## TiCoF6 (space group P-1), 300 K
ML-r2SCAN+U results
phonon frequency below which 90% of the heat is carried: 301 cm-1

## ZnSrGe (space group P6_3/mmc)
ML-r2SCAN meta-GGA results
elastic tensor component C33: 68 GPa

## Cr2Nb3SeO13 (space group P1)
ML-r2SCAN+U results
magnetic moment per atom: 0.023 μB/atom

## AlCaGe3 (space group Fmm2)
ML-r2SCAN meta-GGA results
R(450 nm): 57.6 %

## Sc5Ag2Sn8GeRh2 (space group Cm)
ML-r2SCAN meta-GGA results
elastic tensor component C13: 63 GPa

## Rh3Ni4 (space group I4/mmm)
ML-r2SCAN meta-GGA results
Re(ε) at 633 nm: -21.5

## hexagonal AlB2(10-12)/hexagonal PtSn(10-11) junction
ML-r2SCAN+rVV10 results
ΔΦ (AlB2 relative to PtSn): -0.33 eV

## NbCuO2 (space group P6_3/mmc)
ML-r2SCAN meta-GGA results
vibrational free energy at 200 K: 50.7 meV per atom